These calculated values have been blurred a little, so none is exact

| Compound | Space group | Case | Method | Remark | Result |
|---|---|---|---|---|---|
| BN | F-43m | C_N-V_N pair | approximate HSE06 | C_N–v_N can rearrange into a lower defect | +1/0 ionization level above the VBM 1.04 eV |
| α-Al2O3 | - | O interstitial beside Si in place of one Al atom | approximate HSE06 | - | energy lowering upon pairing, Si_Al(+1) + O_i(0) → Si_Al–O_i(+1) 0.73 eV |
| polar orthorhombic HfO2 | - | La on Hf's site next to Si on Hf's site | approximate HSE06 | - | energy gain upon La_Hf(-1) + Si_Hf(+1) → La_Hf–Si_Hf(0) 0.67 eV |
| 4H-SiC | P63mc | Al on Si's site next to P on Si's site | approximate HSE06 | - | binding energy (positive if they attract) (between neutral defects) 3.24 eV |
| α-quartz SiO2 | - | Sn interstitial in charge state +2 | approximate r2SCAN | The lowest form's or the saddle's largest moves, in the smaller cell and then in HSE06, add up to over 0.8 Å, so HSE06's value is less sure | migration barrier (along [0 0 1]) 0.05 eV |
| silicon | - | As replacing a Si atom paired with Ga at a Si site | approximate HSE06 | - | binding energy in the neutral charge state 2.15 eV |
| HfZrO4 | Pc | Ga_Hf-W_Hf complex, an ordered alloy | approximate HSE06 | some electrons of Ga_Hf–W_Hf(-4) may be the host's own; some electrons of Ga_Hf–W_Hf(-7) may be the host's own; Ga_Hf–W_Hf(-7) may not be converged; the host may rearrange around Ga_Hf–W_Hf(-7); a level of Ga_Hf–W_Hf may be missing | -4/-7 ionization level above the VBM 5.9 eV |
| InGaZnO4 | P2/m | Zn atom occupying a Ga site, an ordered alloy | approximate HSE06 | - | ε(0/-1) measured down from the conduction band edge 2.04 eV |
| β-Ga2O3 | - | nearest-neighbor pair of substitutional Li on the Ga sublattice and an Al atom occupying a Ga site | approximate HSE06 | - | binding energy (positive if they attract) (Al_Ga(0) + Li_Ga(-2) → Al_Ga–Li_Ga(-2)) -0.44 eV |
| zinc-blende GaAs | - | one As atom in place of a host Ga atom paired with Te on the As sublattice at nearest-neighbour distance | approximate HSE06 | at or just beyond a band edge in HSE06 | transition level for +2/+1 relative to the VBM 0.18 eV |
| wurtzite GaN | - | Ca on Ga's site | approximate HSE06 | - | location of ε(+1/0) above the valence band edge 0.22 eV |
| monoclinic ZrO2 | - | vacancy on the O site beside Ga substituting for Zr | approximate HSE06 | - | transition level above valence band (+2/+1) 0.84 eV |
| wurtzite AlN | - | single Al vacancy next to Si on the Al sublattice | approximate HSE06 | - | +2/+1 level relative to the VBM -0.18 eV |
| HfSiO4 | I41/amd | P_Si-V_Hf complex | approximate HSE06 | P_Si–v_Hf can rearrange into a lower defect; v_Hf(-4) may not be converged | binding energy (positive if they attract) (Fermi level at mid-gap) 1.89 eV |